Estimates for ideal, clean interfaces

I4/mcm W2B(101) on Fm-3m AgCl(100) | estimated r2SCAN+rVV10 (remark: this method failed a lab check: work of separation) | work of separation: 1.75 J/m²